ML-r2SCAN+rVV10 with HSE06 band edges predicts that a Ru2Si(100) (Pnma) contact to Na3PaF8(001) (I4/mmm) (remark: this method failed a lab check) has an electron injection barrier of 1.1 eV.

ML-r2SCAN+rVV10 with HSE06 band edges predicts that a Nb(110) (Im-3m) contact to MoTe2(0001) (P6_3/mmc) (remark: this method failed a lab check) has an electron injection barrier of 0.4 eV.